1. NiGa4Al in Cmmm: ML-DFT (r2SCAN) bulk modulus 93 GPa
2. RbMgInAs2 in C2/m: ML-r2SCAN+rVV10 mean electron mass 0.136 m_e
3. NAuIr2(110) slab in I4/mmm: ML-DFT (r2SCAN) surface energy 1.27 J/m2
4. ordered Ga0.75Al0.25Te0.25Se0.75 in P2/c: ML-hybrid DFT (HSE06) electronic permittivity 6.53
5. MoTe2 monolayer in contact with Fe (100): ML-r2SCAN+rVV10 unrelaxed work of separation 1.21 J/m²
6. U3Co3Sb4 in I-43d, U and Sb on each other's sites, charge: 0: ML-DFT (r2SCAN) energy to exchange two nearby atoms 3.32 eV
7. RaSrO2 in R-3m, neutral O vacancy, O-rich: ML-DFT (r2SCAN) defect formation energy 6.27 eV
8. Ba4Cr2TaS9 in P321: ML-r2SCAN+rVV10 mean lattice thermal conductivity with one isotope of each element at 300 K by the Boltzmann equation in r2SCAN 1.85 W/(m K)
9. BiV4O8 in P63/mmc: ML-hybrid DFT (HSE06) estimated band gap 0.28 eV
10. junction between SrSnO3 and K0.5Ag0.5Ta0.75Sb0.25O3, pseudomorphic on AgTaO3(001): an ML model of a dielectric-dependent hybrid+SOC (remark: this method failed a lab check) hole barrier from the first layer into the second -0.63 eV
11. MgGa3Si7 in R-3c, V_{Ga}^{×}, gallium-rich environment: ML-DFT (r2SCAN) defect formation energy 1.47 eV
12. MgAl2I4(110) slab in P42/mbc: ML-DFT (r2SCAN) ionization energy 5.16 eV